Machine-learning estimates (not calculations).

NaLi2ErCl6 (R3); ML-r2SCAN meta-GGA (remark: 4f levels left out); estimated VBM–CBM gap 6.01 eV